Properties predicted by machine learning (not first-principles results):

We ran ML-r2SCAN+rVV10 shifted to the HSE06 gap on Te₂H₈N₄O₄S₂ in P1̄, no. 2 and found that its estimated E_onset − Eg is 0.16 eV.
We ran ML-r2SCAN shifted to the HSE06 gap on Rb₃SnF₇ in P3₁, no. 144 and found that its estimated E_onset − Eg is 0.38 eV.
When MgHgIn₄S₈ in R3m, no. 160 is calculated with ML-r2SCAN shifted to the HSE06 gap, the estimated E_onset − Eg is 0.26 eV.
When CsNaSiF₆ in P3̄1c, no. 163 is calculated with ML-r2SCAN shifted to the HSE06 gap, the estimated E_onset − Eg is 0.66 eV.
When TiVO2 in Fd-3m is calculated with ML-r2SCAN+U shifted to the HSE06 gap, the estimated E_onset − Eg is 0.25 eV.
When Al₃In₂Ga₃As₈ in P4/mbm, no. 127 is calculated with ML-r2SCAN+rVV10 shifted to the HSE06 gap, the estimated E_onset − Eg is 0.11 eV.
We ran ML-r2SCAN+rVV10 shifted to the HSE06 gap on CsRb₂As in Fm3̄m, no. 225 and found that its estimated E_onset − Eg is 0.28 eV.
When BGa₇Sb₈ in Pna2₁, no. 33 is calculated with ML-r2SCAN+rVV10 shifted to the HSE06 gap, the estimated E_onset − Eg is 0.26 eV.
We ran ML-r2SCAN shifted to the HSE06 gap on H₃Y(PO₄)₂ in C2/m, no. 12 and found that its estimated E_onset − Eg is 0.58 eV.
When As₉H₁₈ClN in P2₁, no. 4 is calculated with ML-r2SCAN+rVV10 shifted to the HSE06 gap, the estimated E_onset − Eg is 0.11 eV.
We ran ML-r2SCAN+rVV10 shifted to the HSE06 gap on C₁₀H₁₂N₆O in I222, no. 23 and found that its estimated E_onset − Eg is 0.05 eV.
We ran ML-r2SCAN+rVV10 shifted to the HSE06 gap on ErOCl in P3m1, no. 156 (remark: 4f levels left out) and found that its estimated E_onset − Eg is 0.36 eV.
We ran ML-r2SCAN+rVV10 shifted to the HSE06 gap on Ba₄Bi₃Br₂ in P2₁/c, no. 14 and found that its estimated E_onset − Eg is 0.19 eV.
We ran ML-r2SCAN+U shifted to the HSE06 gap on Lu₈Ti₄O₁₁ in P1, no. 1 and found that its estimated E_onset − Eg is 0.21 eV.
We ran ML-r2SCAN shifted to the HSE06 gap on Mg3YGa2O8 in P2/c and found that its estimated E_onset − Eg is 0.08 eV.
We ran ML-r2SCAN shifted to the HSE06 gap on Cu3V2O8 in R-3m and found that its estimated E_onset − Eg is 0.11 eV.